Estimates for ideal, clean interfaces

ML-estimated r2SCAN+rVV10 predicts that cubic ZnSe(110) with a trirutile-type Bi2MgO6(100) overlayer has a work of separation (WoS) of 1.32 J m-2.
ML-estimated r2SCAN+rVV10 gives orthorhombic CoAsS(010) with a monoclinic ZrTe3(001) overlayer (remark: this method failed a lab check: work of separation) a work of separation (WoS) of 0.43 J m-2.
ML-estimated r2SCAN+rVV10 gives rhombohedral Ni3Se2(01-12) with a monoclinic TiO(201) overlayer a work of separation (WoS) of 2.12 J m-2.
ML-estimated r2SCAN+rVV10 predicts that hexagonal TlInS2(10-12) with a cubic Si(110) overlayer has a work of separation (WoS) of 1.44 J m-2.
ML-estimated r2SCAN+rVV10 gives cubic LuPd(110) with an orthorhombic Nb5B6(010) overlayer a work of separation (WoS) of 3.43 J m-2.
ML-estimated r2SCAN+rVV10 gives CuZn(110)/TaN-terminated ε-TaN-structured TaN(11−21) (remark: this method has passed no lab check, and failed one on pairs that react) an interfacial cleavage energy of 2.47 J m-2.
ML-estimated r2SCAN+rVV10 gives hexagonal ZrNi3(0001) with a cubic SrMg(111) overlayer a work of separation (WoS) of 2.42 J m-2.
ML-estimated r2SCAN+rVV10 predicts that Pm-3m MgAg(110) on R-3c Ni3C(10-14) has a work of separation (WoS) of 3 J m-2.
ML-estimated r2SCAN+rVV10 gives pyrite-type PdAs2(111) with a body-centered cubic Mo(111) overlayer a work of separation (WoS) of 3.83 J m-2.
ML-estimated r2SCAN+rVV10 gives tetragonal TlInSe2(110) with a trigonal Ce2N2Se(01-11) overlayer a work of separation (WoS) of 0.69 J m-2.
ML-estimated r2SCAN+rVV10 predicts that trigonal Co2AlSi2(0001) with a cubic BaNbO3(111) overlayer has a work of separation (WoS) of 2.72 J m-2.
ML-estimated r2SCAN+rVV10 predicts that tetragonal Cu2CdGeSe4(001) with a face-centered cubic Pd(100) overlayer (remark: this method failed a lab check: work of separation) has a work of separation (WoS) of 1.74 J m-2.
ML-estimated r2SCAN+rVV10 predicts that Cd(0001)/corundum-structured Al2O3(11−20) (remark: this method failed a lab check: a work of adhesion's change between two substrates) has an interfacial cleavage energy of 0.52 J m-2.
ML-estimated r2SCAN+rVV10 gives P63/mmc Tc(0001) on P63/mmc Mg(10-10) a work of separation (WoS) of 2.71 J m-2.
ML-estimated r2SCAN+rVV10 predicts that tetragonal InGaSb2(001) [zincblende (100)] with a cubic antiperovskite Na3OCl(100) overlayer has a work of separation (WoS) of 1.23 J m-2.
ML-estimated r2SCAN+rVV10 gives rhombohedral AlF3(01-12) with a monoclinic HfZrO4(001) [ferroelectric hafnia (100)] overlayer a work of separation (WoS) of 1.75 J m-2.
ML-estimated r2SCAN+rVV10 predicts that tetragonal Bi2O2Se(101) with a bct In(110) overlayer (remark: this method failed a lab check: work of separation) has a work of separation (WoS) of 0.63 J m-2.
ML-estimated r2SCAN+rVV10 gives cubic Ir(110) with an orthorhombic Ir2Si(010) overlayer a work of separation (WoS) of 5.13 J m-2.
ML-estimated r2SCAN+rVV10 gives CaCu5-type YCo5(0001) with a tetragonal WSi2(001) overlayer a work of separation (WoS) of 4.57 J m-2.
ML-estimated r2SCAN+rVV10 predicts that Pt(111)/Ca-terminated CaTiO3(010) (remark: this method failed a lab check: a work of adhesion's change between two substrates) has an interfacial cleavage energy of 1.27 J m-2.
ML-estimated r2SCAN+rVV10 predicts that rutile-type RuO2(100) with a 3C-Ag(100) overlayer has a work of separation (WoS) of 1.29 J m-2.
ML-estimated r2SCAN+rVV10 gives Pm-3m LaMg(110) on Immm Nb3B4(001) a work of separation (WoS) of 3.16 J m-2.
ML-estimated r2SCAN+rVV10 gives cubic RuTe2(100) with a B1 TbTe(100) overlayer (remark: this method failed a lab check: work of separation) a work of separation (WoS) of 1.16 J m-2.
ML-estimated r2SCAN+rVV10 gives R-3m RbLuSe2(0001) on Fm-3m Na2S(111) a work of separation (WoS) of 0.53 J m-2.